Output of a DFT surrogate for real and hypothetical materials (not calculations)

When rhombohedral WSn3Se6 (R3, no. 146) is calculated with ML-DFT (r2SCAN), the heat of formation is -0.3 eV per atom.
When ScFeGe (P-62m) is calculated with ML-DFT (PBEsol), the electrical resistivity at 300 K is 143 μΩ-cm.